# Estimates from a network trained on simulations for known or invented materials (not simulated directly)

* ZrRu on CdZnTe2(110): ML-r2SCAN interfacial energy per unit area (γ_int) 0.75 J/m^2
* Co2Si/AlGaAs2 (110): ML-r2SCAN interfacial energy per unit area (γ_int) 1.58 J/m^2
* Ti2Pd/InAlP2 (001): ML-r2SCAN interfacial energy per unit area (γ_int) -0.27 J/m^2
* TiSi on O-terminated diamond(111): ML-r2SCAN interfacial energy per unit area (γ_int) -5.18 J/m^2